Surrogate-model predictions

- hexagonal La2O3 (#164), (Zn_La + Zr_La) complex: ML-predicted HSE06 (remark: shallow levels aren't counted) ε(4−/3−) − Ev 5.01 eV
- 3C-SiC (#216), (Ba_C + W_Si) complex: ML-HSE06 (remark: shallow levels aren't counted) ε(+/2+) − Ev 0.61 eV
- zinc-blende GaP (F-43m), B on Ga's site next to interstitial N: ML-predicted HSE06 (remark: shallow levels aren't counted) ε(0/+) − Ev 0.48 eV
- ordered Hf0.5Zr0.5O2 (#7), (P_Zr + Y_Zr) complex, ordered alloy phase: estimated HSE06 (remark: shallow levels aren't counted) ε(2−/0) − Ev 4.5 eV
- monoclinic ZrO2, (Li_Zr + N_O) complex: estimated HSE06 (remark: shallow levels aren't counted) ε(2+/4+) − Ev 1.3 eV
- zircon (ZrSiO4), (Sb_Si + V_O) complex: surrogate HSE06 (remark: shallow levels aren't counted) ε(0/+) − Ev 4.88 eV
- hafnon (HfSiO4), (La_Si + Sr_Hf) complex: ML-HSE06 (remark: shallow levels aren't counted) ε(+/2+) − Ev 0.11 eV
- sinoite (Si2N2O), (Al_Si + Na_Si) complex: estimated HSE06 (remark: shallow levels aren't counted) ε(2−/−) − Ev 2.01 eV